Learned estimates of DFT results for possibly hypothetical materials (not first-principles results).

RbIBr (space group I4/mmm) | ML-r2SCAN+rVV10 shifted to the HSE06 gap | estimated blueshift of the absorption onset from the bandgap: 0.253 eV
Sc4Pd2Ge4Bi (space group C2/m, monoclinic) | ML-DFT (r2SCAN) | bulk resistivity times mean free path along the axis where the product is largest: 42.5 ×10⁻¹⁶ Ω m²
Rh7Ba (space group Fm-3m, cubic) | ML-DFT (r2SCAN) | cohesion energy: 4.94 eV/atom
SnGaMgLa (space group Pmmm, orthorhombic) | ML-DFT (r2SCAN) | estimated band-gap energy (incl. SOC): 0.00 eV
Zn4NiSc (space group P63cm, hexagonal) | ML-DFT (r2SCAN) | energy of formation including the spin-orbit interaction: -0.31 eV/atom
C12H30Cl3FeN6 (space group R-3, rhombohedral) | ML-r2SCAN + SOC | r²SCAN bandgap including SOC: 1.53 eV
R-3m NaRhO2(0001) on Fd-3m Ge(110) | ML-r2SCAN+rVV10 | interface dipole potential step ΔV: -3.13 eV
VSn3Sr4O12 (space group Fmmm, orthorhombic) | ML-r2SCAN+U | magnetization M: 0.040 Bohr magnetons per atom
InMg3AgSe5 (space group P1, triclinic) | ML-DFT (r2SCAN) | estimated slope of the minimum direct gap vs. ln(V/V0): -2.47 eV
P63/mmc Ru(0001) on P4/nmm NdOBr(001) | ML-r2SCAN+rVV10 | interface dipole potential step ΔV: 1.11 eV
C14 Ru2Sc, neutral Sc vacancy, Sc-rich | ML-DFT (r2SCAN) | unrelaxed defect formation energy: 4.27 eV
SrAsSi3 (space group I41/acd, tetragonal) | ML-DFT (r2SCAN) | daylight transmittance of a 10 nm film: 28.3 %
Cs4LiCl5 (space group C2) | ML-r2SCAN + SOC | k-linear spin-splitting coefficient of the valence band: 0.0808 eV Å
ordered SrSe0.5S0.5 (space group I41/amd, tetragonal) | ML-r2SCAN+rVV10 | shear-wave speed cs: 2.83 km/s
SbPPb2F14 (space group C222, orthorhombic) | ML-r2SCAN shifted to the HSE06 gap + SOC | estimated blueshift of the absorption onset from the bandgap: 0.164 eV
a-Hf0.59Mg0.23Si0.18O1.64N0.086 | ML-r2SCAN with HSE06's shift (remark: a learned potential made the glass; this method failed a lab check) | index of refraction at 633 nm: 1.952